Surrogate-model predictions

{"formula": "HfO2", "sg": "Pca21", "case": "N migration by the vacancy mechanism, polar orthorhombic, on O's site, paired with a vacancy of O, charge -1", "xc": "ML-estimated r²SCAN", "migration barrier [eV]": 2.86}